# A fitted model's guesses for possibly hypothetical materials (not calculations)

We ran ML-r2SCAN+rVV10 on melt-quenched amorphous B2C7N (ρ = 2.857 g/cm³) (remark: a learned potential made the glass) and found that its elastic modulus is 504 GPa.
When CsNiTe6Mo2W (P21, monoclinic) is calculated with ML-r2SCAN, the ε_∞ (r2SCAN) is 12.3.